Estimates, from a fitted model

Columns: ML-estimated bandgap [electron volts]; ML-estimated linear coefficient of thermal expansion [10⁻⁶/K]
CuIn0.19Al0.81Se2 | 2.18 9
RbNdSiS4 | 3.58 19
CaZrO₀.₃₅S₂.₆₅ | 2.34 12
monoclinic Te₃S₄Cl (#14) | 1.73 27
GeO₀.₇₉Se₁.₂₁ | 2.71 10
Hf₀.₉₅Al₀.₀₅O₂ | 5.92 6.2
Y1.6Dy0.4Te3 | 0.73 13
ZrW₂O₇.₇₆Se₀.₂₄ | 3.58 -8
Cs₃P₀.₂As₀.₈ | 0.88 38
CsZnSbSe3 | 1.86 23
CuInS₁.₁₆Se₀.₈₄ | 1.21 9
Ba₃ZnIrO₆ | 0.82 13
KInO₂ | 3.81 14
YMnPO | 0.88 13
CaFe2Se4 | 0.58 18
cubic GeH₆SNCl₃ (#221) | 3.58 28
Mg2Al9.94Ga0.06O17 | 7.81 5.7
Sr₀.₃Ba₀.₂₄Ca₀.₃MoPb₀.₁₆O₄ | 3.69 13
GaSb0.2As0.8 | 0.96 6.2
NaSi₃P₃ | 2.22 12
ZnV₁.₉₅As₀.₀₅O₆ | 2.09 12
Bi₄Te₆.₃GeSe₀.₇ | 0.25 17
Zn1.1Ga1.8Si0.004Ge0.096O4 | 4.53 6.6
NaCaN | 1.78 19